Estimates, from a fitted model

Columns: ML-estimated characteristic Debye temperature [K]; ML-estimated polycrystalline Young's modulus [GPa]; ML-estimated formation energy [eV atom⁻¹]
P63/mmc PrNi2Bi, 212 89 -0.51
O3PtSr, 356 165 -1.77
Cu4MoY, 310 140 -0.08
R-3m Al4C, 631 164 -0.08
Al12CuH10O24, 785 227 -2.60
As3Cl4Re, 148 19.9 -0.56
As2BaMn2O2Sr2, 252 89 -1.82
MoN2Sr (No. 194), 554 319 -0.93
KAl0.97Ga0.03Si, 340 52 -0.22
GaHf2N, 387 261 -1.20
CdCu2GeSSe3, 242 64 -0.43
BiPrSe, 201 82 -1.48
B4Co3O12Tb (No. 152), 580 190 -2.34
AuGeSm, 261 114 -0.83
Mo6Si6Tb, 545 314 -0.49
Ce2Ge5Mn3, 313 131 -0.57
PdSb2Sr, 230 72 -0.80
P5Pd2, 409 152 -0.40
CuNi2Se3.73Te0.27, 254 76 -0.31
Ca2F2Fe2OSe2, 295 91 -2.28
SiRhTm, 335 178 -1.10
Pd0.8775Zn0.0975Mn1.05Te0.975, 181 55 -0.50
Ca2InLiSn2, 261 66 -0.59
Na3O6SbSr2, 439 120 -2.33